Fm-3m Ni(111) on P63/mmc CuS(0001) | ML-r2SCAN+rVV10 (remark: this method failed a lab check) | ideal work of separation: 2.46 J/m2
film of monoclinic indium tantalate (010) on cubic trimolybdenum silicide (100), fit 2 | ML-r2SCAN+rVV10 (remark: this method failed a lab check) | ideal work of separation: 2.52 J/m2
film of hexagonal Ti2AlN (0001) on hexagonal tungsten carbide (10-10) | ML-r2SCAN+rVV10 (remark: this method failed a lab check) | ideal work of separation: 6.54 J/m2
film of titanium disilicide (010) [Cmcm] on orthorhombic Sr3GeO (010) | ML-r2SCAN+rVV10 (remark: this method failed a lab check) | ideal work of separation: 1.48 J/m2
film of tetragonal indium (001) on hexagonal nickel nitride (10-11) | ML-r2SCAN+rVV10 (remark: this method failed a lab check) | ideal work of separation: 3.08 J/m2
film of cubic barium selenide (100) on tetragonal strontium peroxide (001) | ML-r2SCAN+rVV10 (remark: this method failed a lab check) | ideal work of separation: 0.45 J/m2
film of tungsten (110) [Pm-3n] on orthorhombic LaAsTe (001) | ML-r2SCAN+rVV10 (remark: this method failed a lab check) | ideal work of separation: 2.63 J/m2
film of tetragonal iridium oxide (110) on tetragonal zirconium silicate (110), fit 2 | ML-r2SCAN+rVV10 (remark: this method failed a lab check) | ideal work of separation: 1.59 J/m2
film of cubic zirconium dodecaboride (100) on tetragonal copper gallium sulfide (110) | ML-r2SCAN+rVV10 (remark: this method failed a lab check) | ideal work of separation: 1.55 J/m2
I4/mcm Mo5Si3(101) on Cmcm BaPd(010) | ML-r2SCAN+rVV10 (remark: this method failed a lab check) | ideal work of separation: 1.86 J/m2
P63/mmc Ti2AlC(0001) on P42/nmc HfO2(001), fit 2 | ML-r2SCAN+rVV10 (remark: this method failed a lab check) | ideal work of separation: 3.12 J/m2
film of cubic silver hexafluoroantimonate (110) on cubic potassium telluride (111) | ML-r2SCAN+rVV10 (remark: this method failed a lab check) | ideal work of separation: 0.73 J/m2
film of tetragonal MgAs4 (101) on orthorhombic BaCu2Se2 (100) | ML-r2SCAN+rVV10 (remark: this method failed a lab check) | ideal work of separation: 1.08 J/m2
film of tetragonal lutetium phosphate (110) on tetragonal trinickel phosphide (100), fit 3 | ML-r2SCAN+rVV10 (remark: this method failed a lab check) | ideal work of separation: 0.95 J/m2
film of hexagonal BaAgP (0001) on cubic ScNiBi (110) | ML-r2SCAN+rVV10 (remark: this method failed a lab check) | ideal work of separation: 0.88 J/m2
film of hexagonal molybdenum diselenide (0001) on tetragonal zinc tin phosphide (101), fit 2 | ML-r2SCAN+rVV10 (remark: this method failed a lab check) | ideal work of separation: 0.30 J/m2